Calculated results with some random noise added

Within approximate HSE06, migration of interstitial Cl in TiO2 in I41/amd (anatase, charge -1) is found to have a migration energy (within the (0 0 1) plane) of 0.8 eV.